Surrogate-model predictions

monoclinic HfO2, Ta on Hf's site next to Ti on Hf's site | estimated HSE06 | binding energy of the pair in charge state -3 -0.31 eV
wurtzite AlN (space group P63mc), Be on Al's site next to In on Al's site | ML-estimated HSE06 | binding energy (positive if they attract) (Be_Al(-1) + In_Al(0) → Be_Al–In_Al(-1)) 0.08 eV
α-Al2O3, Ca-on-Al substitution directly beside substitutional Re on the Al site | ML-predicted HSE06 | binding energy of the -1 complex 0.2 eV
SiC, W on the Si site paired with a Si vacancy carrying total charge -2, 4H | estimated HSE06 | rate-limiting migration barrier 4.13 eV
silicon, nickel atom at an interstitial site beside sulfur on the silicon site | estimated HSE06 | energy released by the reaction S_Si(+1) + Ni_i(0) → S_Si–Ni_i(+1) 0.2 eV